# Approximate values from a learned model

Within ML-r²SCAN+rVV10, amorphous 60.9ZrO₂-30.4HfO₂-8.7Al₂O₃ (mol%) (remark: a learned potential made the glass) is found to have an elastic modulus of 144 GPa.
Interstitial Na in Mg3HgS4 (P-43m) was studied in an ML model of the study of a defect (r²SCAN, against HSE06's band edges) (remark: further charges may be stable), where its mid-gap defect formation energy in the most favourable chemical-potential limit equals 0.69 eV.
Within ML-r²SCAN+rVV10 with HSE06 band edges, P63/mmc Pt2B(0001) on Pmc21 AlGaN2(010) [wurtzite (10-10)], fit 2 (remark: this method failed a lab check) is found to have a Schottky barrier height for electrons of 2.32 eV.
Within ML-r²SCAN+rVV10, trigonal Sc₉K₂FrTe₁₂ (P-3m1) is found to have a formation enthalpy of -1.41 eV atom⁻¹.
Within ML-r2SCAN, SrMn2O3 (Immm) is found to have a CBM effective mass of 0.40 m_e.
Within ML-r2SCAN, amorphous Sb₂₂As₁₂S₆₆ (remark: a learned potential made the glass) is found to have a static dielectric constant of 14.1.
The (11-26) surface plane of rhombohedral WSc₆O₁₂ (R-3) was studied in an ML model of the study of adsorption in HSE06+D4 (starting from r²SCAN+rVV10's structures), where its ΔE_ads of H (HSE06-D4) equals -0.17 eV.
Within ML-r2SCAN, a crystalline Al₃Ta gate electrode on a-HfO₂, with 7 O/nm² at the interface (remark: a learned potential made the glass; this method failed a lab check) is found to have an effective work function of the metal on the dielectric of 3.55 eV.
Within ML-r²SCAN+rVV10 with HSE06 band edges, cubic NaF (100) on a cubic Y₂O₃ (110) substrate is found to have a valence band lineup (NaF measured from Y₂O₃) of -3.06 eV.
Within ML-r2SCAN, the TiZn₂–ZnO (10-10) interface is found to have an interfacial energy of 0.00 J m-2.
ScPSe2S2 (P-1) was studied in ML-r²SCAN and r²SCAN+rVV10, where its static dielectric constant κ equals 9.2.
Within ML-r²SCAN+rVV10, 1L-GaTe in contact with Ru (11-20) is found to have a work per unit area to rigidly separate the interface of 2.28 J m-2.
a crystalline Zr₃Nb gate electrode on a-Al₂O₃, with 4.5 O/nm² at the interface was studied in ML-r2SCAN (remark: a learned potential made the glass; this method failed a lab check), where its effective work function of the metal on the dielectric equals 3.65 eV.
Within ML-r²SCAN+rVV10 with HSE06 band edges, cation-ordered rock-salt Li₃NbO₄ (110) on a ferroelectric orthorhombic ZrO₂ (210) substrate is found to have a valence band lineup (Li₃NbO₄ measured from ZrO₂) of -0.42 eV.
tetragonal Cu₃LaO₆ (I4₁/a) was studied in ML-r2SCAN, where its formation enthalpy equals -1.40 eV atom⁻¹.
rhombohedral NaPF₆ (R-3) was studied in ML-r2SCAN, where its static dielectric constant κ equals 4.04.
Hf2CrGe2 (Cm) was studied in ML-r2SCAN, where its estimated Eg equals 0.00 eV.
Within ML-r²SCAN with HSE06 band edges, a vacancy on the As sublattice in monoclinic MgAs₂O₆ (C2/m) (remark: further charges may be stable) is found to have a charge-state transition level (+1/0) referenced to the VBM of 1.67 eV.
1L-MoS₂ in contact with NbSe₂ was studied in ML-r²SCAN+rVV10 with HSE06 band edges (remark: this method failed a lab check), where its Schottky barrier height for electrons equals 1.42 eV.
Sc7NbAs3Se4 (Im-3m) was studied in ML-r2SCAN, where its estimated Eg equals 0.00 eV.
amorphous Al₀.₅₆Si₀.₄₄O₀.₉₈₉N₀.₄₈₇ was studied in ML-r2SCAN (remark: a learned potential made the glass), where its energy of formation (E_form) equals -2.34 eV atom⁻¹.
Within ML-r²SCAN+rVV10, the (100) surface plane of monoclinic Sc₄Ag₂O₇ (C2/m) is found to have an ionization potential of 5.58 eV.
CsRbZn4Bi2Cl16 (Pmc21) was studied in ML-r²SCAN+rVV10, where its CBM effective mass equals 2.56 m_e.
Within ML-r²SCAN+U, orthorhombic Au₃Ca₅O₁₂ (P2₁2₁2₁) is found to have an estimated Eg of 0.22 eV.